Estimates for ideal, clean interfaces

Compound  Method  Work of separation W$_{sep}$ [J m⁻²]
hexagonal C(0001)/Ti$_3$AlC(100)  ML-predicted r²SCAN+rVV10  0.9